Task: estimate the ML-r2SCAN result for amorphous cobalt-gallium-boron (70 at.% Co, 10 at.% Ga and 20 at.% B) (remark: a learned potential made the glass; the modulus is about 15% above a fully relaxed glass's).
Answer: modulus of elasticity in tension 165 GPa

Q: What does ML-r²SCAN+rVV10 give for a-SiC:H (69 at.% Si, 25 at.% C and 6 at.% H, ρ = 2.205 g/cm³) (remark: a learned potential made the glass)?
A: The modulus of elasticity in tension is 119 GPa.

Task: estimate the ML-r²SCAN+rVV10 result for non-crystalline boron aluminum silicon magnesium oxynitride (B0.35Al0.32Si0.27Mg0.06O0.905N0.466) (remark: a learned potential made the glass).
Answer: modulus of elasticity in tension 118 GPa

Task: estimate the ML-r²SCAN+rVV10 result for non-crystalline Al0.49Zr0.2Hf0.16Ba0.15O1.6 (remark: a learned potential made the glass).
Answer: modulus of elasticity in tension 109 GPa

Task: estimate the ML-r²SCAN+rVV10 result for non-crystalline Ge0.37Si0.3Te0.27Se0.06 (remark: a learned potential made the glass).
Answer: modulus of elasticity in tension 49.1 GPa

Task: estimate the ML-r²SCAN+rVV10 result for amorphous Hf58Ta42 oxynitride with 12% N (remark: a learned potential made the glass).
Answer: modulus of elasticity in tension 137 GPa

Task: estimate the ML-r²SCAN+rVV10 result for non-crystalline Al0.64La0.36Ox (remark: a learned potential made the glass).
Answer: modulus of elasticity in tension 102 GPa

Task: estimate the ML-r²SCAN+rVV10 result for non-crystalline Ta0.65Si0.35O2.33 (remark: a learned potential made the glass).
Answer: modulus of elasticity in tension 79 GPa

Task: estimate the ML-r²SCAN+rVV10 result for non-crystalline Al0.77Si0.18Hf0.05Ox (remark: a learned potential made the glass).
Answer: modulus of elasticity in tension 140 GPa

Q: What does ML-r²SCAN+rVV10 give for non-crystalline P0.73B0.27 (density 1.990 g/cm³) (remark: a learned potential made the glass)?
A: The modulus of elasticity in tension is 77 GPa.

Task: estimate the ML-r²SCAN+rVV10 result for non-crystalline Hf0.62Zr0.2La0.18O1.91 (remark: a learned potential made the glass).
Answer: modulus of elasticity in tension 129 GPa

Task: estimate the ML-r²SCAN+rVV10 result for non-crystalline B0.54Bi0.46Ox (remark: a learned potential made the glass).
Answer: modulus of elasticity in tension 47.9 GPa

Q: What does ML-r²SCAN+rVV10 give for non-crystalline Sc0.92N0.08 (density 2.432 g/cm³) (remark: a learned potential made the glass)?
A: The modulus of elasticity in tension is 70 GPa.

Task: estimate the ML-r²SCAN+rVV10 result for non-crystalline Se0.54As0.37Te0.09 (remark: a learned potential made the glass).
Answer: modulus of elasticity in tension 15.3 GPa

Task: estimate the ML-r²SCAN+rVV10 result for non-crystalline Si0.72Zn0.23Ca0.05O1.72 (remark: a learned potential made the glass).
Answer: modulus of elasticity in tension 62 GPa

Task: estimate the ML-r²SCAN+rVV10 result for non-crystalline Ga0.38Te0.34Se0.16Sn0.12 (remark: a learned potential made the glass).
Answer: modulus of elasticity in tension 35.0 GPa

Q: What does ML-r²SCAN+rVV10 give for non-crystalline Ta0.37Hf0.34Lu0.29O2.04 (remark: a learned potential made the glass)?
A: The modulus of elasticity in tension is 118 GPa.

Task: estimate the ML-r²SCAN+rVV10 result for non-crystalline Ge0.41Si0.32Zn0.27O1.73 (remark: a learned potential made the glass).
Answer: modulus of elasticity in tension 60 GPa

Task: estimate the ML-r²SCAN+rVV10 result for non-crystalline H0.53Ta0.43N0.04 (density 2.091 g/cm³) (remark: a learned potential made the glass).
Answer: modulus of elasticity in tension 170 GPa

Task: estimate the ML-r²SCAN+rVV10 result for non-crystalline silicon aluminum oxynitride (Si0.55Al0.45O0.833N0.628) (remark: a learned potential made the glass).
Answer: modulus of elasticity in tension 171 GPa

Q: What does ML-r²SCAN+rVV10 give for non-crystalline silicon titanium zirconium oxynitride (Si0.91Ti0.05Zr0.04O0.511N0.992) (remark: a learned potential made the glass)?
A: The modulus of elasticity in tension is 189 GPa.

Q: What does ML-r²SCAN+rVV10 give for non-crystalline indium gallium tin oxide (Ga/(In+Ga+Sn) = 0.17, Sn/(In+Ga+Sn) = 0.16) (remark: a learned potential made the glass)?
A: The modulus of elasticity in tension is 113 GPa.

Q: What does ML-r²SCAN+rVV10 give for amorphous Ca95Mo5 oxide (remark: a learned potential made the glass)?
A: The modulus of elasticity in tension is 70 GPa.

Q: What does ML-r²SCAN+rVV10 give for non-crystalline gallium-boron-selenium (20 at.% Ga, 10 at.% B and 70 at.% Se) (remark: a learned potential made the glass)?
A: The modulus of elasticity in tension is 21.7 GPa.